Estimates, from a fitted model

For each compound: ML-estimated isotropic shear modulus [GPa]; ML-estimated characteristic Debye temperature [kelvin]; ML-estimated bulk modulus K [GPa]; ML-estimated formation enthalpy [eV/atom]
MnGaCu2 | 42.7 300 110 -0.12
La2SrGa2Se7 (I4/mmm) | 23.8 224 49 -1.67
Sr2Y8Ge7 | 44.8 316 65 -0.89
Mn0.98Mg0.01Ca0.01C0.95Si0.05O3 | 47.9 529 110 -1.90
Fe3P4H12Cl2O16 | 22.5 412 45 -1.55
Hf2NB | 164 490 240 -1.42
La0.743Co1.7Sb12Fe2.3 (Im-3) | 57 298 90 -0.22
BaCe2Fe2O7 | 63 406 130 -2.93